Rough figures, taken from calculations and perturbed at random

Compound & Case & Theory & Remark & Binding energy (attraction positive) for F_O(+1) + O_i(+1) → F_O–O_i(+2) [eV] \\
\hline
ferroelectric orthorhombic HfO2 & F on O's site next to interstitial O & approximate HSE06 & the host may rearrange around F_O–O_i(+2) & -0.13 \\